Estimated by a model fitted to DFT

SrSn$_2$As$_2$(0001)/ThNi$_2$(0001) junction / estimated r²SCAN+rVV10 / separation work 2.27 J m⁻²
Nb(110) on W-ended WC(0001) (tungsten carbide structure) / estimated r²SCAN+rVV10 (remark: this method has passed no lab check, and failed one on pairs that react) / ideal work of separation (W$_{sep}$) 5.16 J m⁻²
interface between Mo(110) and BaO(001) (rock salt type) / estimated r²SCAN+rVV10 (remark: this method failed a lab check: a work of adhesion's change between two substrates) / ideal work of separation (W$_{sep}$) 1.36 J m⁻²
interface between Sb(0001) and Sr-terminated SrVO$_3$(001) (cubic perovskite type) / estimated r²SCAN+rVV10 (remark: this method has passed no lab check, and failed one on pairs that react) / ideal work of separation (W$_{sep}$) 0.62 J m⁻²
P63/mmc Ti2AlN(10-10) on I4/mmm In(110) / estimated r²SCAN+rVV10 / separation work 1.62 J m⁻²
V$_3$B$_2$(100)/TiSi$_2$(111) (Fddd) junction / estimated r²SCAN+rVV10 / separation work 4.52 J m⁻²
Fm-3m Co2FeAl(110) on Pnnm FeAs2(001) / estimated r²SCAN+rVV10 (remark: this method failed a lab check: work of separation) / separation work 3.06 J m⁻²
Pm-3m TmIn3(110) on Pnma YF3(010) / estimated r²SCAN+rVV10 (remark: this method failed a lab check: work of separation) / separation work 0.74 J m⁻²
HfB$_{12}$(100)/TbMg(100) junction / estimated r²SCAN+rVV10 / separation work 4.35 J m⁻²
P4/mbm YB4(001) on Fm-3m Pt(100) / estimated r²SCAN+rVV10 / separation work 4.72 J m⁻²
NiS(02$\bar{2}$1)/PtAl(110) junction / estimated r²SCAN+rVV10 / separation work 1.94 J m⁻²
LuRh$_2$(111)/SnO(001) junction / estimated r²SCAN+rVV10 (remark: this method failed a lab check: work of separation) / separation work 1.94 J m⁻²
Mo(100)/CaBr$_2$(100) junction / estimated r²SCAN+rVV10 (remark: this method failed a lab check: work of separation) / separation work 0.72 J m⁻²
TiTc(100)/Pd$_2$Ge(10$\bar{1}$0) junction / estimated r²SCAN+rVV10 / separation work 3.94 J m⁻²
NdHg(111)/Bi$_2$OS$_2$(001) junction / estimated r²SCAN+rVV10 (remark: this method failed a lab check: work of separation) / separation work 1.91 J m⁻²
NiB(111)/CoAl(111) junction / estimated r²SCAN+rVV10 / separation work 4.23 J m⁻²